Surrogate-model predictions

Task: estimate the ML-predicted r2SCAN+rVV10 result for SrMg(100) on a MgSc2S4(110) substrate (remark: this method failed a lab check: work of separation).
Answer: work of separation 1.3 J/m²

Task: estimate the ML-predicted r2SCAN+rVV10 result for SrTl(110) on an Y2C3(110) substrate.
Answer: work of separation 1.6 J/m²